Machine-learning estimates, not calculations

a film of R$\bar{3}$m Sb(0001) on P$\bar{6}$2m CaAgAs(10$\bar{1}$0) was studied in ML-predicted r²SCAN+rVV10 (remark: this method failed a lab check: work of separation), where its work of separation equals 0.87 J/m2.
a film of Pm$\bar{3}$m HoTl(111) on Pm$\bar{3}$m ThRh$_3$(111) was studied in ML-predicted r²SCAN+rVV10, where its work of separation equals 3.16 J/m2.
Within ML-predicted r²SCAN+rVV10, I4/m Nb5Te4(110) on Im-3m W(110) is found to have a work of separation of 2.38 J/m2.
Within ML-predicted r²SCAN+rVV10, a film of Pm$\bar{3}$m SmRh(111) on Fm$\bar{3}$m Cs$_2$TeBr$_6$(111) (remark: this method failed a lab check: work of separation) is found to have a work of separation of 1.45 J/m2.
Within ML-predicted r²SCAN+rVV10, a film of Cmcm CrB(010) on I$\bar{4}$2d AgGaS$_2$(101) (remark: this method failed a lab check: work of separation) is found to have a work of separation of 2.39 J/m2.
a film of R$\bar{3}$m Tl$_2$O(0001) on P$\bar{3}$m1 SrZn$_2$P$_2$(0001) was studied in ML-predicted r²SCAN+rVV10, where its work of separation equals 0.51 J/m2.
a film of I4$_1$/a BaMoO$_4$(001) on Fm$\bar{3}$m RbF(100) was studied in ML-predicted r²SCAN+rVV10, where its work of separation equals 0.53 J/m2.
Within ML-predicted r²SCAN+rVV10, a film of P2$_1$3 CoSi(100) on Pm$\bar{3}$m NbO(100) is found to have a work of separation of 4.34 J/m2.
Within ML-predicted r²SCAN+rVV10, Cmcm CaTi2O4(010) on Pna21 ZnCl2(110) (remark: this method failed a lab check: work of separation) is found to have a work of separation of 1.39 J/m2.
Within ML-predicted r²SCAN+rVV10, a film of P6/mmm YSi$_2$(10$\bar{1}$1) on Fm$\bar{3}$m InTe(111) is found to have a work of separation of 0.9 J/m2.
Within ML-predicted r²SCAN+rVV10, a film of P$\bar{4}$3m Cu$_3$NbSe$_4$(110) on Pna2$_1$ BiInO$_3$(100) is found to have a work of separation of 0.86 J/m2.
a film of Fm$\bar{3}$m Mg$_2$Ge(111) on F$\bar{4}$3m ZnSe(110) was studied in ML-predicted r²SCAN+rVV10, where its work of separation equals 0.63 J/m2.